Neural-network predictions for possibly hypothetical materials (not calculations):

At the ML-HSE level, Ca2FePdH6 (C2/m) shows a predicted bandgap energy of 1.83 eV. At the ML-HSE level, KAgCrCl6 (C2) shows a predicted bandgap energy of 1.61 eV. According to ML-HSE, Ca3MoP4 (Pmn21) has a predicted bandgap energy of 1.44 eV. At the ML-HSE level, Sm2Th2UO10 (R-3m) (remark: 4f levels left out) shows a predicted bandgap energy of 3.20 eV.